Neural-network predictions for real and hypothetical materials (not first-principles results):

1. Ca5MgTe6 [C2/m], Te vacancy, in the growth that favours it most: ML-r²SCAN+rVV10 with HSE06 band edges (remark: further charges may be stable) formation energy for EF in the middle of the band gap 1.69 eV
2. amorphous HfO2-WO3 (49 mol% WO3, balance HfO2): ML-r²SCAN with HSE06's shift (remark: a learned potential made the glass; this method failed a lab check) estimated optical gap E_opt from Tauc extrapolation 4.19 eV
3. amorphous Zn80Ga12Sn5Sb3 oxide: ML-r²SCAN+rVV10 (remark: a learned potential made the glass) ρ 5.64 g/cm³
4. amorphous Y0.59Sc0.41O1.33N0.12: ML-r²SCAN with HSE06's shift (remark: a learned potential made the glass; this method failed a lab check) estimated optical gap E_opt from Tauc extrapolation 4.07 eV